Estimates for ideal, clean interfaces

Calculations on a film of orthorhombic GdAlO3 (001) on cubic GaP (110) with surrogate r2SCAN+rVV10 yield a W_sep of 1.62 J/m2.
With surrogate r2SCAN+rVV10, we obtain for a film of tetragonal Sr3Ti2O7 (001) on stannite Ag2ZnSnS4 (110) a W_sep of 0.55 J/m2.
Calculations on CuZn (110) in contact with W5Si3-type W5Si3 (101) with surrogate r2SCAN+rVV10 (remark: this method has passed no lab check, and failed one on pairs that react) yield a W_sep of 3.13 J/m2.
With surrogate r2SCAN+rVV10, we obtain for a film of cubic AuZn (100) on tetragonal AgGaSe2 (101) (remark: this method failed a lab check: work of separation) a W_sep of 1.34 J/m2.
Calculations on a film of hexagonal Hf5Ge3 (10-11) on MAX-phase Zr2InN (10-10) with surrogate r2SCAN+rVV10 yield a W_sep of 2.08 J/m2.
Calculations on a film of orthorhombic Pd7Se4 (110) on hexagonal Cd (0001) with surrogate r2SCAN+rVV10 yield a W_sep of 1.78 J/m2.
Calculations on a film of hexagonal NdGa2 (10-12) on cubic ScS (100) with surrogate r2SCAN+rVV10 yield a W_sep of 1.21 J/m2.
With surrogate r2SCAN+rVV10, we obtain for a film of tetragonal InBi (001) on pyrochlore Gd2Ti2O7 (100) (remark: this method failed a lab check: work of separation) a W_sep of 0.51 J/m2.
With surrogate r2SCAN+rVV10, we obtain for a film of tetragonal Zr2Ni (101) on fcc Ag (111) a W_sep of 2.6 J/m2.
With surrogate r2SCAN+rVV10, we obtain for a film of orthorhombic Nb5B6 (010) on tetragonal ZrO2 (001) (remark: this method failed a lab check: work of separation) a W_sep of 2.59 J/m2.
With surrogate r2SCAN+rVV10, we obtain for a film of tetragonal FeNi (101) on cubic BAs (111)B (remark: this method failed a lab check: work of separation) a W_sep of 2.85 J/m2.
Calculations on Fd-3m LaPt2(111) on Fm-3m PbF2(111) with surrogate r2SCAN+rVV10 (remark: this method failed a lab check: work of separation) yield a W_sep of 1.46 J/m2.
With surrogate r2SCAN+rVV10, we obtain for a film of L12 VIr3 (110) on hexagonal C (0001) a W_sep of 0.92 J/m2.
With surrogate r2SCAN+rVV10, we obtain for a film of β′-TaRu (111) on anti-ThCr2Si2-type La2BiO2 (101) a W_sep of 2.65 J/m2.
Calculations on a film of antifluorite Ir2P (100) on tetragonal Ir3Si (101) with surrogate r2SCAN+rVV10 yield a W_sep of 5.07 J/m2.
With surrogate r2SCAN+rVV10, we obtain for a film of cubic CoSi2 (110) on tetragonal BiOBr (001) (remark: this method failed a lab check: work of separation) a W_sep of 0.33 J/m2.
Calculations on a film of monoclinic LaTaO4 (100) on cubic ZnSe (110) with surrogate r2SCAN+rVV10 yield a W_sep of 0.77 J/m2.
Calculations on a film of cubic LaPb3 (111) on orthorhombic ZrTe5 (010) with surrogate r2SCAN+rVV10 yield a W_sep of 0.52 J/m2.
Calculations on Nb (110) in contact with bixbyite-type Y2O3 (110) with surrogate r2SCAN+rVV10 (remark: this method failed a lab check: a work of adhesion's change between two substrates) yield a W_sep of 1.67 J/m2.
With surrogate r2SCAN+rVV10, we obtain for Cu (111) in contact with Sn-terminated orthorhombic perovskite-type SrSnO3 (010) (remark: this method failed a lab check: a work of adhesion's change between two substrates) a W_sep of 1.59 J/m2.
Calculations on R-3m Ge4As2Te7(0001) on F-43m ZnTe(111)A with surrogate r2SCAN+rVV10 yield a W_sep of 0.3 J/m2.
Calculations on a film of γ′-Cu3Al (100) on α-Pt2Si (112) with surrogate r2SCAN+rVV10 yield a W_sep of 3.06 J/m2.
With surrogate r2SCAN+rVV10, we obtain for a film of hexagonal C (0001) on hexagonal ZnS (0001)B (remark: this method failed a lab check: work of separation) a W_sep of 0.24 J/m2.
Calculations on a film of trigonal Co2AlSi2 (01-11) on cubic ScPt3 (111) with surrogate r2SCAN+rVV10 yield a W_sep of 3.48 J/m2.